Surrogate-model predictions

Ba<sub>2</sub>ZnSb<sub>2</sub>(010) [Ibam] with a Hf<sub>3</sub>Si<sub>2</sub>(100) [P4/mbm] overlayer was studied in estimated r2SCAN+rVV10 (remark: this method failed a lab check: work of separation), where its work of separation equals 1.6 J/m2.
I-42d ZnSnP2(100) on F-43m GaAs(100) was studied in estimated r2SCAN+rVV10, where its work of separation equals 1.7 J/m2.
Pnma Co2Si(001) on I4/mmm Gd2BiO2(101) was studied in estimated r2SCAN+rVV10, where its work of separation equals 1.8 J/m2.
Within estimated r2SCAN+rVV10, BeSe(100) [F-43m] with an YSi<sub>2</sub>(10-10) [P6/mmm] overlayer (remark: this method failed a lab check: work of separation) is found to have a work of separation of 0.5 J/m2.
Within estimated r2SCAN+rVV10, Mo<sub>2</sub>C(101) [Pbcn] with a LaPd<sub>3</sub>(111) [Pm-3m] overlayer is found to have a work of separation of 2.9 J/m2.
Within estimated r2SCAN+rVV10, AlB<sub>2</sub>(10-11) [P6/mmm] with a Ru(10-11) [P6<sub>3</sub>/mmc] overlayer is found to have a work of separation of 4.2 J/m2.
NiSi(011) [Pnma] with an IrGe<sub>4</sub>(10-10) [P3<sub>1</sub>21] overlayer was studied in estimated r2SCAN+rVV10, where its work of separation equals 2.3 J/m2.
Within estimated r2SCAN+rVV10, SrS(100) [Fm-3m] with a MgS(100) [Fm-3m] overlayer is found to have a work of separation of 0.4 J/m2.
Im-3m Ta(111) on P-3m1 CaMg2N2(0001) was studied in estimated r2SCAN+rVV10 (remark: this method failed a lab check: work of separation), where its work of separation equals 2.2 J/m2.
Ibam SiS2(100) on P63/mmc MoS2(0001) was studied in estimated r2SCAN+rVV10, where its work of separation equals 0.2 J/m2.
Within estimated r2SCAN+rVV10, SrCN<sub>2</sub>(01-12) [R-3m] with a Pd<sub>3</sub>Sn(100) [Pm-3m] overlayer (remark: this method failed a lab check: work of separation) is found to have a work of separation of 1 J/m2.
LuVO<sub>4</sub>(100) [I4<sub>1</sub>/amd] with a UO<sub>2</sub>F<sub>2</sub>(0001) [R-3m] overlayer was studied in estimated r2SCAN+rVV10, where its work of separation equals 0.3 J/m2.
B<sub>13</sub>C<sub>2</sub>(0001) [R-3m] with a CuSe<sub>2</sub>(010) [Pnnm] overlayer was studied in estimated r2SCAN+rVV10, where its work of separation equals 2 J/m2.
Ta<sub>2</sub>N(0001) [P-31m] with a HoHg(110) [Pm-3m] overlayer was studied in estimated r2SCAN+rVV10, where its work of separation equals 3.4 J/m2.
Within estimated r2SCAN+rVV10, Cu<sub>3</sub>Al(001) [Pmmn] with an YCu<sub>5</sub>(10-10) [P6/mmm] overlayer is found to have a work of separation of 3 J/m2.
NdPdBi(110) [F-43m] with a Li<sub>2</sub>AgSb(110) [F-43m] overlayer was studied in estimated r2SCAN+rVV10, where its work of separation equals 1.7 J/m2.